Sc3RuC4 in contact with CdS(0001) by ML-r²SCAN with HSE06 band edges (remark: this method failed a lab check) -> ΦBn -0.31 eV